NiZrTe(01-12) slab (space group P-3m1, #164)
functional: ML-r2SCAN
ΔE_O* (r2SCAN): -1.5 eV

P4/nmm SrHCl(001) grown on Cmcm Ta3N5(023)
functional: ML-r²SCAN+rVV10
remark: this method failed a lab check
separation work: 0.5 J/m^2